| Crystal | Symmetry | Case | Method | Remark | Result |
|---|---|---|---|---|---|
| Li6UO6 | R-3m | Li and U on each other's sites, charge: 0 | ML-r2SCAN | - | close anti-site pair energy 5.35 eV |
| CuAl3 | #139 | (101) facet | ML-r2SCAN | - | work function φ 4.28 eV |
| beryllium imide | #164 | nitrogen self-interstitial | ML-r2SCAN with HSE06 band edges | further charges may be stable | (0/-1) charge transition level above the VBM 2.42 eV |
| AlTa7N8 | #1 | - | ML-r2SCAN | - | estimated E_g 0.00 eV |
| Pd2AuIn | Fm-3m | - | ML-r2SCAN | - | plasma energy 7.47 eV |
| calcium magnesium diphosphate | #2 | lanthanum atom occupying a calcium lattice site | ML-HSE06 | further charges may be stable | (0/-1) charge transition level above the VBM 6.21 eV |
| KSrTiTaO6 | #8 | calculated at 300 K | ML-r2SCAN | - | isotopically pure lattice thermal conductivity 3.7 W/(m·K) |
| Zr2Al6Cr4Ga3Te6 | #67 | - | ML-PBEsol | - | shear modulus G 44.1 GPa |
| Ag6AlSb | #123 | - | ML-r2SCAN | - | plasma energy 6.38 eV |
| Li2Ba3Si2 | #57 | (110) facet | ML-r2SCAN | - | surface energy per unit area 0.53 J/m² |
| Na7Ca7YI21Cl3 | P21 | - | ML-r2SCAN | - | effective mass of electrons 4.9 m_e |
| C14H21NO3 | #4 | - | ML-r2SCAN+rVV10 | - | estimated E_g 4.28 eV |